{"formula": "Zr₈CuIrAu₆", "sg": "P4mm, tetragonal", "xc": "ML-DFT (r2SCAN)", "Debye temperature (ΘD) [K]": 250}
{"formula": "Y₃GaO₆", "sg": "R3̄, rhombohedral", "xc": "ML-DFT (r2SCAN)", "DOS-weighted average phonon frequency ωav [cm⁻¹]": 331}
{"formula": "LaFeCu₄", "sg": "Pbam, orthorhombic", "xc": "ML-DFT (r2SCAN)", "maximum on-site magnetic moment [μ_B]": 2.78}
{"formula": "K₂NpV₂O₇", "sg": "C2/m, monoclinic", "xc": "ML-r2SCAN+U", "magnetization M [μB/atom]": 0.376}
{"formula": "Y23Rh20", "sg": "P-3m1", "xc": "ML-DFT (r2SCAN)", "E_coh [eV atom⁻¹]": 5.55}
{"formula": "AmSiF₇", "sg": "P2₁, monoclinic", "xc": "ML-DFT (r2SCAN)", "crystal density [g/cm^3]": 5.60}
{"formula": "LiBrF6", "sg": "R-3m", "xc": "ML-DFT (r2SCAN)", "electron mass parallel to the c-axis [m0]": 3.0}
{"formula": "Al₃CrFe₂RePd₅", "sg": "P4/mmm, tetragonal", "xc": "ML-DFT (r2SCAN)", "ν": 0.334}
{"formula": "CaY2F8", "sg": "P4/mmm", "xc": "ML-r2SCAN + SOC", "energy separation of the spin-split conduction bands [meV]": 0.0}
{"formula": "Sr₂LaMoIrRh₃", "sg": "R3m, rhombohedral", "xc": "ML-DFT (r2SCAN)", "550 nm reflectance [%]": 52.0}
{"formula": "AsSBr", "sg": "P2₁/c, monoclinic", "xc": "ML-r2SCAN+rVV10 shifted to the HSE06 gap", "Δn(589 nm)": 0.39}
{"formula": "Fr₂KInCl₆", "sg": "Fm3̄m, cubic", "xc": "ML-r2SCAN+rVV10", "DOS-weighted average phonon frequency ωav [cm⁻¹]": 122}
{"formula": "CaRuCoP2", "sg": "I-4m2", "xc": "ML-DFT (r2SCAN)", "ν": 0.205}
{"formula": "Zn₃Tl₃(AsO₄)₄", "sg": "P2₁/c, monoclinic", "xc": "ML-r2SCAN+U", "V/N [Å^3/atom]": 15.0}
{"formula": "CoNi₃Cu", "sg": "R3m, rhombohedral", "xc": "ML-DFT (r2SCAN)", "Fermi-level spin polarization [%]": -67}
{"formula": "BaO (100) grown on SrIn₂P₂ (0001), fit 2", "xc": "ML-r2SCAN+rVV10 with HSE06 band edges", "CBO (BaO − SrIn₂P₂) [eV]": 0.02}
{"formula": "BaIr₂Al₂", "sg": "Fddd, orthorhombic", "xc": "ML-DFT (r2SCAN)", "CIELAB lightness L*": 73.3}
{"formula": "Te₄CuGa₈", "sg": "Pc, monoclinic", "xc": "ML-DFT (r2SCAN)", "width of the energy range where the principal components of Re ε differ in sign [eV]": 0.014}
{"formula": "BaAl₂GeCl₁₀", "sg": "C2/m, monoclinic", "xc": "ML-hybrid DFT (HSE06)", "predicted smallest direct gap [eV]": 5.25}
{"formula": "Ge₂₂H₂₈MnTl₄O₆", "sg": "P1̄, triclinic", "xc": "ML-r2SCAN+rVV10", "elastic tensor component C12 [GPa]": 9}
{"formula": "CaFeOSe", "sg": "P6₃mc, hexagonal", "xc": "ML-hybrid DFT (HSE06)", "optical index n": 2.27}
{"formula": "Zr18Au4C9N2", "sg": "R-3m", "xc": "ML-DFT (r2SCAN)", "V/N [Å^3/atom]": 15.8}
{"formula": "Sr2AlAsSe5", "sg": "Cmc21", "xc": "ML-r2SCAN+rVV10", "bandgap pressure coefficient αP [meV/GPa]": 4}
{"formula": "Ba₂Ti₆MgAl", "sg": "C2/m, monoclinic", "xc": "ML-DFT (r2SCAN)", "solar absorptance of an opaque sample [%]": 43.4}